Estimated by a model fitted to DFT

P6/mmm TaB2(10-12) on Fm-3m Rh(100) was studied in surrogate r2SCAN+rVV10, where its work of separation equals 5.2 J/m². the AuZn (100) (Pm-3m)/Pd<sub>16</sub>S<sub>7</sub> (110) (I-43m) interface was studied in surrogate r2SCAN+rVV10, where its work of separation equals 3.1 J/m². Within surrogate r2SCAN+rVV10, the In (101) (I4/mmm)/NbRh<sub>3</sub> (110) (Pm-3m) interface is found to have a work of separation of 3.9 J/m². Pm-3n V3Ge(100) on Pmn21 WTe2(001) was studied in surrogate r2SCAN+rVV10, where its work of separation equals 1.4 J/m². the BaSb<sub>2</sub>O<sub>6</sub> (10-11) (P-31m)/InNbO<sub>4</sub> (110) (P2/c) interface was studied in surrogate r2SCAN+rVV10, where its work of separation equals 1.5 J/m². Within surrogate r2SCAN+rVV10, P63/mmc Tc(10-10) on Fm-3m ThO2(110) (remark: this method failed a lab check: work of separation) is found to have a work of separation of 1.3 J/m². Within surrogate r2SCAN+rVV10, Fm-3m Ir2P(111) on Pm-3m TmTl(111) is found to have a work of separation of 3.3 J/m². the Rb<sub>2</sub>S (110) (Fm-3m)/YF<sub>3</sub> (010) (Pnma) interface was studied in surrogate r2SCAN+rVV10, where its work of separation equals 0.4 J/m². Within surrogate r2SCAN+rVV10, the CuAl (001) (C2/m)/Sn (100) (I4<sub>1</sub>/amd) interface is found to have a work of separation of 1.9 J/m². Within surrogate r2SCAN+rVV10, the PtTe (0001) (R-3m)/SrMg<sub>2</sub>Sb<sub>2</sub> (0001) (P-3m1) interface (remark: this method failed a lab check: work of separation) is found to have a work of separation of 0.6 J/m². Fd-3m YRh2(111) on Fm-3m Co2MnSi(111) was studied in surrogate r2SCAN+rVV10, where its work of separation equals 3.7 J/m². LiGaO<sub>2</sub> (010) with a TiN (001) overlayer was studied in surrogate r2SCAN+rVV10 (remark: this method failed a lab check: a work of adhesion's change between two substrates), where its work of separation equals 1.3 J/m². the InP (100) (F-43m)/RbO (001) (Immm) interface was studied in surrogate r2SCAN+rVV10, where its work of separation equals 0.3 J/m². Within surrogate r2SCAN+rVV10, the IrSi (011) (Pnma)/HoTe (100) (Fm-3m) interface is found to have a work of separation of 1.8 J/m². Within surrogate r2SCAN+rVV10, the Cu<sub>2</sub>SnTe<sub>3</sub> (010) (Imm2)/GeS (100) (Pnma) interface (remark: this method failed a lab check: work of separation) is found to have a work of separation of 0.3 J/m². Within surrogate r2SCAN+rVV10, the Ti<sub>2</sub>O<sub>3</sub> (01-12) (R-3c)/Ti<sub>2</sub>AlC (0001) (P6<sub>3</sub>/mmc) interface is found to have a work of separation of 3 J/m². the Hf<sub>3</sub>Si<sub>2</sub> (100) (P4/mbm)/RbHoO<sub>2</sub> (10-14) (R-3m) interface was studied in surrogate r2SCAN+rVV10 (remark: this method failed a lab check: work of separation), where its work of separation equals 1.8 J/m². Within surrogate r2SCAN+rVV10, the PtGe<sub>2</sub> (010) (Pnnm)/SnF<sub>4</sub> (001) (I4/mmm) interface (remark: this method failed a lab check: work of separation) is found to have a work of separation of 0.3 J/m². Within surrogate r2SCAN+rVV10, the WSi<sub>2</sub> (001) (I4/mmm)/Ag<sub>2</sub>BaGeS<sub>4</sub> (001) (I-42m) interface (remark: this method failed a lab check: work of separation) is found to have a work of separation of 1.1 J/m². Within surrogate r2SCAN+rVV10, Im-3m Mo(111) on F-43m InSb(111)A (remark: this method failed a lab check: work of separation) is found to have a work of separation of 2.8 J/m². R-3m NaYS2(10-11) on P-3m1 Nd2O3(01-11) was studied in surrogate r2SCAN+rVV10, where its work of separation equals 1.1 J/m². Within surrogate r2SCAN+rVV10, the BN (0001) (P6<sub>3</sub>/mmc)/CdTe (111)A (F-43m) interface is found to have a work of separation of 0.3 J/m². Within surrogate r2SCAN+rVV10, Os(0001) on MgB-ended MgB2(10−14) (aluminium diboride structure) (remark: this method has passed no lab check, and failed one on pairs that react) is found to have a work of separation of 3.4 J/m². the Ca<sub>3</sub>GeO (121) (Imma)/CdTe (100) (F-43m) interface was studied in surrogate r2SCAN+rVV10, where its work of separation equals 1.1 J/m². the TaP (103) (I4<sub>1</sub>md)/HoMg (110) (Pm-3m) interface was studied in surrogate r2SCAN+rVV10, where its work of separation equals 2.7 J/m². Within surrogate r2SCAN+rVV10, 4H-type SiC (11−20) with a CuPd (110) overlayer (remark: this method failed its lab check) is found to have a work of separation of 3.1 J/m². Within surrogate r2SCAN+rVV10, the BaAgSb (10-10) (P6<sub>3</sub>/mmc)/C (100) (Fd-3m) interface is found to have a work of separation of 1.1 J/m². Within surrogate r2SCAN+rVV10, the Al<sub>2</sub>O<sub>3</sub> (100) (C2/m)/BeAl<sub>2</sub>O<sub>4</sub> (100) (Pnma) interface is found to have a work of separation of 1.6 J/m². Within surrogate r2SCAN+rVV10, the V<sub>5</sub>Si<sub>3</sub> (110) (I4/mcm)/BaTiO<sub>3</sub> (010) (Amm2) interface (remark: this method failed a lab check: work of separation) is found to have a work of separation of 1.9 J/m². Within surrogate r2SCAN+rVV10, the ZrSi<sub>2</sub> (010) (Cmcm)/CaCN<sub>2</sub> (11-20) (R-3m) interface (remark: this method failed a lab check: work of separation) is found to have a work of separation of 0.9 J/m². the In (101) (I4/mmm)/AuSn (0001) (P6<sub>3</sub>/mmc) interface was studied in surrogate r2SCAN+rVV10, where its work of separation equals 1.9 J/m². the WS<sub>2</sub> (0001) (P6<sub>3</sub>/mmc)/SrCuAs (11-20) (P6<sub>3</sub>/mmc) interface was studied in surrogate r2SCAN+rVV10, where its work of separation equals 0.5 J/m².